Machine-learning estimates, not calculations

zinc monoselenide, defect pair of Si incorporated on the Zn sublattice and Si incorporated on the Zn sublattice (SiZn–SiZn) by ML-estimated HSE06 (remark: shallow levels aren't counted) → (4+/2+) transition level above the valence band 1.07 eV
magnesium monoxide, defect pair of a N interstitial defect and a K interstitial defect (N_i–K_i) by ML-predicted HSE06 (remark: shallow levels aren't counted) → (+/0) donor level above the valence band 2.61 eV